# Approximate values from a learned model

Calculations on ordered Sr0.5Ca0.5Cl2 (101) (space group P2_12_12_1, no. 19) with ML-r2SCAN+rVV10 yield an ionization energy of 7.41 eV.
With ML-DFT (r2SCAN), we obtain for GeRhS (space group P2_1, no. 4) a shear modulus of 87 GPa.
With ML-DFT (r2SCAN), we obtain for C18Os8Ta21 (space group P-3, no. 147) a plasma energy in r2SCAN of 2.40 eV.
With ML-hybrid DFT (HSE06), we obtain for ordered Te0.5S0.5Ag2 (space group Ima2, no. 46) an electronic permittivity of 8.7.